Machine-learning estimates, not calculations

According to estimated r2SCAN+rVV10, the orthorhombic Ca2SiO4(100)/rhombohedral SrNiF6(11-20) interface has a work of separation of 0.9 J/m².

At the estimated r2SCAN+rVV10 level, the monoclinic Ni3Sn4(001)/hexagonal Re(0001) interface shows a work of separation of 3.26 J/m².

At the estimated r2SCAN+rVV10 level, the hexagonal Nb3S4(10-10)/orthorhombic SrSn(111) interface shows a work of separation of 1.24 J/m².

According to estimated r2SCAN+rVV10, the orthorhombic CrB(010)/trigonal Ce2N2Se(01-11) interface (remark: this method failed a lab check: work of separation) has a work of separation of 2.42 J/m².

According to estimated r2SCAN+rVV10, the body-centered cubic Na(100)/hexagonal Zr(10-10) interface has a work of separation of 1.11 J/m².

According to estimated r2SCAN+rVV10, the 3C-Ag(100)/Mn5Si3-type Ti5Si3(10-10) interface has a work of separation of 2.86 J/m².

At the estimated r2SCAN+rVV10 level, the cubic HoTl(111)/hexagonal close-packed Os(0001) interface shows a work of separation of 3.33 J/m².

At the estimated r2SCAN+rVV10 level, the trigonal BaMg2Bi2(0001)/tetragonal InGaAs2(100) [zincblende (110)] interface shows a work of separation of 0.8 J/m².

According to estimated r2SCAN+rVV10, the tetragonal GeO2(100)/hexagonal CuScO2(10-10) interface has a work of separation of 0.51 J/m².

According to estimated r2SCAN+rVV10, the hexagonal Pm(0001)/trigonal SrSb2O6(11-20) interface (remark: this method failed a lab check: work of separation) has a work of separation of 3.92 J/m².

According to estimated r2SCAN+rVV10, the hexagonal LaGa2(10-12)/tetragonal PbTiO3(210) interface (remark: this method failed a lab check: work of separation) has a work of separation of 2.87 J/m².

At the estimated r2SCAN+rVV10 level, the CsCl-type TbMg(110)/rhombohedral Ge4As2Te7(0001) interface (remark: this method failed a lab check: work of separation) shows a work of separation of 1.73 J/m².

At the estimated r2SCAN+rVV10 level, the cubic RuAl(110)/cubic HfW2(100) interface shows a work of separation of 4.66 J/m².

At the estimated r2SCAN+rVV10 level, I4/mmm Pt2Si(112) on Fm-3m SrS(100) (remark: this method failed a lab check: work of separation) shows a work of separation of 1 J/m².

According to estimated r2SCAN+rVV10, the hexagonal AuSn(0001)/cubic Pd3Sn(111) interface has a work of separation of 2.19 J/m².

According to estimated r2SCAN+rVV10, the hexagonal Hf5Ge3(10-10)/tetragonal Nb5Se4(100) interface has a work of separation of 1.57 J/m².